chlorine trifluoride oxide (ClOF3) (P2_12_12_1, #19), (011) face by ML-r²SCAN+rVV10 → surface energy 0.12 J/m2